Surrogate-model predictions

{"compound": "hexagonal GaN", "system": "substitutional magnesium on the gallium site adjacent to substitutional silicon on the nitrogen site (Mg_Ga–Si_N)", "method": "ML-predicted HSE06", "remark": "shallow levels aren't counted", "(4+/2+) defect level above the top of the valence band [eV]": 0.71}
{"compound": "hexagonal BN", "system": "substitutional chlorine on the nitrogen site adjacent to substitutional molybdenum on the boron site (Cl_N–Mo_B)", "method": "ML-HSE06", "remark": "shallow levels aren't counted", "(0/−) defect level below the bottom of the conduction band [eV]": 0.72}
{"compound": "c-Si", "system": "copper interstitial defect adjacent to a nickel interstitial defect (Cu_i–Ni_i)", "method": "surrogate HSE06", "remark": "shallow levels aren't counted", "(+/0) defect level above the top of the valence band [eV]": 0.97}
{"compound": "TiO2", "space_group": "P42/mnm", "system": "titanium-vacancy-assisted migration of titanium-site calcium, rutile, -6 charge state", "method": "ML-estimated HSE06", "migration barrier [eV]": 1.87}
{"compound": "Cu2O", "space_group": "Pn-3m", "system": "silicon interstitial migration, cuprite, +2 charge state", "method": "estimated r²SCAN", "migration barrier [eV]": 0.75}
{"compound": "Sc2O3", "space_group": "Ia-3", "system": "tungsten interstitial migration, bixbyite, +4 charge state", "method": "ML-predicted r²SCAN", "migration barrier [eV]": 2.37}
{"compound": "ordered Hf0.5Zr0.5O2", "space_group": "Pc", "system": "substitutional silicon on the oxygen site adjacent to substitutional zinc on the zirconium site (Si_O–Zn_Zr), alloy with ordered site occupancy", "method": "surrogate HSE06", "pair binding energy for Fermi level at the host's own trapped hole's level (energy cost of separating the pair) [eV]": 2.37}
{"compound": "theta-Al2O3", "space_group": "C2/m", "system": "substitutional carbon on the oxygen site adjacent to substitutional zinc on the aluminum site (C_O–Zn_Al)", "method": "ML-estimated HSE06", "pair binding energy for (C_O–Zn_Al) (q = -3) from C_O (q = -2) + Zn_Al (q = -1) (energy cost of separating the pair) [eV]": -0.86}
{"compound": "zinc-blende InP", "space_group": "F-43m", "system": "substitutional cadmium on the indium site adjacent to substitutional titanium on the indium site (Cd_In–Ti_In)", "method": "estimated HSE06", "remark": "shallow levels aren't counted", "(0/−) defect level below the bottom of the conduction band [eV]": 0.02}
{"compound": "beta-Si3N4", "space_group": "P63/m", "system": "Be on Si's site next to Mg on Si's site", "method": "estimated HSE06", "remark": "shallow levels aren't counted", "(−/2−) defect level below the bottom of the conduction band [eV]": 4.43}
{"compound": "monoclinic ZrO2", "space_group": "P21/c", "system": "substitutional niobium on the zirconium site adjacent to substitutional phosphorus on the oxygen site (Nb_Zr–P_O)", "method": "estimated HSE06", "remark": "shallow levels aren't counted", "(0/−) defect level above the top of the valence band [eV]": 4.13}
{"compound": "Cu", "space_group": "Fm-3m", "system": "copper-vacancy-assisted migration of copper-site hydrogen, fcc", "method": "ML-estimated r²SCAN", "migration barrier [eV]": 0.6}